# ML estimates for real and hypothetical materials (not first-principles results)

We ran ML-HSE06 + spin-orbit coupling on InGaAs (In content 75%)/In₀.₀₆₂₅Al₀.₀₆₂₅Ga₀.₈₇₅Sb on In₀.₃₁₂₅Ga₀.₆₈₇₅As(001) (remark: this method failed a lab check) and found that its valence band lineup (first layer measured from the second layer) is -0.8 eV.
When CsLiCdSe2 (I-4m2) is calculated with ML-r2SCAN+rVV10, the CBM effective mass is 0.23 m_e.
When the (0001) facet of Y₂Cu₅Ir₃Pd₂Ru (P3̄m1, trigonal) is calculated with ML-r2SCAN+rVV10, the E_vac − EF is 4.7 eV.
We ran ML-DFT (r2SCAN) on the (100) surface of Y3Si2O8Cl (Pnma) (from the bulk band edges) and found that its ionization energy is 7.5 eV.
We ran ML-DFT (r2SCAN) on K₈Na₄Ge₃O₉ (Pbcm, orthorhombic) and found that its static dielectric constant ε0 is 9.
When AgAlOSe (Cc, monoclinic) (absolute temperature 300 K) is calculated with ML-r2SCAN+rVV10, the κ_lat without phonon-isotope scattering is 1.0 W/m-K.
We ran ML-vdW-DF3-opt2 on ZnRe2O8 (C2/m) and found that its ΔEf is -1.7 eV atom⁻¹.
When a film of Cu₃Au(111) on Pd₂Si(0001) is calculated with ML-r2SCAN+rVV10 (remark: this method failed a lab check), the work of separation (WoS) is 2.8 J m⁻².